ML-r2SCAN on a learned potential's paths predicts that O migration by the vacancy mechanism in Sn2MoO7 (P-1) (charge: -2, path: the easiest) has an E$_m$ of 0.95 eV.